Predictions of a model fitted to DFT for possibly hypothetical materials (not calculations).

iron monocarbide in Pm3̄m, No. 221, neutral vacancy on the Fe sublattice, Fe-rich
functional: ML-r²SCAN
ΔE_f: 1.03 eV

CaNi₃Se₄ in Pmma, No. 51, neutral vacancy on the Se sublattice, Se-rich
functional: ML-r2SCAN+rVV10
ΔE_f: 2.26 eV

BiTa₃N₂ in P6₃/mmc, No. 194, neutral vacancy on the N sublattice, N-rich
functional: ML-r²SCAN
ΔE_f: 2.02 eV

LaAgSn in P6₃/mmc, No. 194, neutral vacancy on the Ag sublattice, Ag-rich
functional: ML-r²SCAN
ΔE_f: 0.72 eV

ZnSi₃C₂N₂ in P4̄m2, No. 115, neutral vacancy on the N sublattice, N-rich
functional: ML-r²SCAN
ΔE_f: 5.07 eV

AmTaO₄ in P2/c, No. 13, neutral vacancy on the Am sublattice, Am-rich
functional: ML-r²SCAN
ΔE_f: 8.05 eV

SrBi₆Pd₃Pt₈ in Ama2, No. 40, neutral vacancy on the Pt sublattice, Pt-rich
functional: ML-r²SCAN
ΔE_f: 0.11 eV

Fe₂TiAu in R3m, No. 160, neutral vacancy on the Fe sublattice, Fe-rich
functional: ML-r²SCAN
ΔE_f: 1.17 eV

PrIn₂Ir₄ in I4/mmm, No. 139, neutral vacancy on the Ir sublattice, Ir-rich
functional: ML-r²SCAN
ΔE_f: 0.40 eV

Tl₂AcNp₃O₁₂ in C2/m, No. 12, neutral vacancy on the O sublattice, O-rich
functional: ML-r2SCAN+U
ΔE_f: 2.12 eV

LiAs₃O₈ in C2/c, No. 15, neutral vacancy on the Li sublattice, Li-rich
functional: ML-r²SCAN
ΔE_f: 5.97 eV

PBiO₄ in C2/c, No. 15, neutral vacancy on the O sublattice, O-rich
functional: ML-r²SCAN
ΔE_f: 4.15 eV

Ag₂SiSeS₂ in Cmc2₁, No. 36, neutral vacancy on the Ag sublattice, Ag-rich
functional: ML-r²SCAN
ΔE_f: 0.61 eV

Ta₃CuN₂ in P6₃/mmc, No. 194, neutral vacancy on the Ta sublattice, Ta-rich
functional: ML-r²SCAN
ΔE_f: 1.99 eV

NiPd₃Cu₂ in Cmmm, No. 65, neutral vacancy on the Cu sublattice, Cu-rich
functional: ML-r²SCAN
ΔE_f: 1.18 eV

B3 magnesium telluride, neutral vacancy on the Te sublattice, Te-rich
functional: ML-r2SCAN+rVV10
ΔE_f: 4.04 eV